Machine-learning estimates, not calculations

[ML-estimated HSE06] fluorite CaF₂, S–vacancy complex (S_F–V_F): binding energy (positive if they attract) (S_F(0) + v_F(+1) → S_F–v_F(+1)) = 0.84 eV
[ML-estimated HSE06] wurtzite GaN [P63mc], P on N's site next to Sr on Ga's site: binding energy (positive if they attract) (P_N(0) + Sr_Ga(+1) → P_N–Sr_Ga(+1)) = 0.63 eV
[ML-predicted HSE06] zinc-blende GaAs [F-43m], Al on Ga's site next to Y on Ga's site: binding energy (positive if they attract) (Al_Ga(0) + Y_Ga(0) → Al_Ga–Y_Ga(0)) = 0.01 eV
[surrogate HSE06] sinoite (Si₂N₂O), Ag–C complex (Ag_Si–Cᵢ): binding energy (positive if they attract) (Ag_Si(-3) + C_i(0) → Ag_Si–C_i(-3)) = 0.9 eV
[ML-estimated HSE06] C [No. 227], N–O complex (Nᵢ–Oᵢ): binding energy (positive if they attract) (N_i(+1) + O_i(0) → N_i–O_i(+1)) = 2.86 eV
[ML-estimated HSE06] alpha-Al2O3 [R-3c], In on Al's site next to interstitial N: binding energy (positive if they attract) (between neutral defects) = 0.11 eV
[surrogate HSE06] rutile SnO₂ [No. 136], Li–Sr complex (Li_Sn–Sr_Sn): binding energy (positive if they attract) (Li_Sn(0) + Sr_Sn(-1) → Li_Sn–Sr_Sn(-1)) = 2.28 eV
[ML-estimated HSE06] MgO [No. 225], Ti–Mg complex (Ti_Mg–Mgᵢ): binding energy (positive if they attract) (Ti_Mg(0) + Mg_i(0) + e⁻ → Ti_Mg–Mg_i(-1)) = 1.06 eV
[ML-estimated HSE06] tetragonal GeO₂, Be–vacancy complex (Be_Ge–V_O): binding energy (positive if they attract) (Be_Ge(0) + v_O(+2) → Be_Ge–v_O(+2)) = 1.46 eV
[ML-predicted HSE06] 4H-SiC [No. 186], Pd–O complex (Pd_Si–Oᵢ): binding energy (positive if they attract) (Pd_Si(-2) + O_i(0) → Pd_Si–O_i(-2)) = 0.77 eV
[surrogate HSE06] monoclinic HfO₂ [No. 14], N–Mn complex (N_O–Mnᵢ): binding energy (positive if they attract) (N_O(+2) + Mn_i(+4) → N_O–Mn_i(+6)) = -0.8 eV
[estimated HSE06] cubic In₂O₃, complex formed by Hf incorporated on the In sublattice and an interstitial vanadium atom: binding energy (positive if they attract) (between neutral defects) = -0.36 eV
[ML-predicted HSE06] hafnon (HfSiO₄), Al–vacancy complex (Al_Hf–V_Hf): binding energy (positive if they attract) (Al_Hf(-1) + v_Hf(+1) → Al_Hf–v_Hf(0)) = 0.94 eV
[ML-HSE06] 2H-WSe2 [P63/mmc], Mo on W's site next to Ta on W's site: binding energy (positive if they attract) (between neutral defects) = -0.16 eV
[ML-predicted HSE06] monoclinic Ga₂O₃, Li–Y complex (Li_Ga–Y_Ga): binding energy (positive if they attract) (Li_Ga(+1) + Y_Ga(0) → Li_Ga–Y_Ga(+1)) = 0.52 eV
[ML-estimated HSE06] CuAu-I ordered In₀.₅Ga₀.₅As [No. 115], N–O complex (Nᵢ–Oᵢ), atomically ordered alloy: binding energy (positive if they attract) (Fermi level at mid-gap) = 0.68 eV
[ML-predicted HSE06] monoclinic ZrO2 [P21/c], Re on Zr's site next to Sr on Zr's site: binding energy (positive if they attract) (Re_Zr(+3) + Sr_Zr(-2) → Re_Zr–Sr_Zr(+1)) = 1.49 eV
[ML-predicted HSE06] cubic ZnS, F–vacancy complex (F_S–V_Zn): binding energy (positive if they attract) (F_S(+1) + v_Zn(0) → F_S–v_Zn(+1)) = 1.1 eV
[ML-estimated HSE06] h-BN, Na–S complex (Na_B–S_N): binding energy (positive if they attract) (Na_B(-2) + S_N(+1) → Na_B–S_N(-1)) = 3.18 eV
[ML-HSE06] zincblende Si₀.₅Ge₀.₅, vacancy–N complex (V_Si–Nᵢ), atomically ordered alloy: binding energy (positive if they attract) (Fermi level at the valence band's top) = 1.67 eV
[ML-estimated HSE06] diamond cubic Si [No. 227], complex formed by a substitutional Pd impurity and an interstitial vanadium atom: binding energy (positive if they attract) (Fermi level at mid-gap) = 1.26 eV
[surrogate HSE06] 2H-AlN, Ga–W complex (Ga_Al–W_Al): binding energy (positive if they attract) (Ga_Al(0) + W_Al(+1) → Ga_Al–W_Al(+1)) = -0.04 eV
[estimated HSE06] c-BAs, P–vacancy complex (P_B–V_B): binding energy (positive if they attract) (P_B(+1) + v_B(-2) → P_B–v_B(-1)) = 2.28 eV
[ML-HSE06] zincblende CdTe, C–F complex (C_Te–Fᵢ): binding energy (positive if they attract) (C_Te(0) + F_i(+1) → C_Te–F_i(+1)) = 1 eV